Estimates for ideal, clean interfaces

Fm-3m ZrN(100) on Cmc21 Ge2ON2(110)
functional: surrogate r2SCAN+rVV10
remark: this method failed a lab check: work of separation
work of separation: 2.11 J/m²

CsCl-type NdZn(111) with a hexagonal SrPd5(0001) overlayer
functional: surrogate r2SCAN+rVV10
work of separation: 3.95 J/m²

P-3m1 Ti2O(01-11) on R-3m Sb2Te3(0001)
functional: surrogate r2SCAN+rVV10
remark: this method failed a lab check: work of separation
work of separation: 1.69 J/m²

orthorhombic P(010) with a hexagonal YGa2(11-20) overlayer
functional: surrogate r2SCAN+rVV10
remark: this method failed a lab check: work of separation
work of separation: 0.8 J/m²

cubic HfRu(100) with a hexagonal BaAg5(10-10) overlayer
functional: surrogate r2SCAN+rVV10
work of separation: 2.87 J/m²

cubic Fe(100) with a cubic LaMg(110) overlayer
functional: surrogate r2SCAN+rVV10
work of separation: 2.73 J/m²

orthorhombic OsP2(010) with a WC-type ZrTe(11-20) overlayer
functional: surrogate r2SCAN+rVV10
remark: this method failed a lab check: work of separation
work of separation: 1.93 J/m²

tetragonal ZrO2(001) with a CsCl-type YbIn(110) overlayer
functional: surrogate r2SCAN+rVV10
remark: this method failed a lab check: work of separation
work of separation: 1.44 J/m²

P-3m1 SiTe2(10-10) on I41/amd Mo2N(100)
functional: surrogate r2SCAN+rVV10
work of separation: 1.78 J/m²

Pm-3m RuAl(110) on P63/mmc WSe2(0001)
functional: surrogate r2SCAN+rVV10
remark: this method failed a lab check: work of separation
work of separation: 1.04 J/m²

rhombohedral PdCoO2(01-12) with a tetragonal Zr2Si(211) overlayer
functional: surrogate r2SCAN+rVV10
work of separation: 3.64 J/m²

marcasite-type CuSe2(101) with an A15 Cr3Si(100) overlayer
functional: surrogate r2SCAN+rVV10
work of separation: 3.19 J/m²

antiperovskite Ti3AlN(110) with a cubic RuAl(100) overlayer
functional: surrogate r2SCAN+rVV10
work of separation: 6.89 J/m²

Be(0001)/YVO4(110) stack
functional: surrogate r2SCAN+rVV10
remark: this method failed a lab check: a work of adhesion's change between two substrates
work of separation: 0.96 J/m²

tetragonal Zr5Te4(100) with a tetragonal Co2B(101) overlayer
functional: surrogate r2SCAN+rVV10
work of separation: 2.36 J/m²

cubic PbSe(100) with a tetragonal TlInTe2(211) overlayer
functional: surrogate r2SCAN+rVV10
work of separation: 0.41 J/m²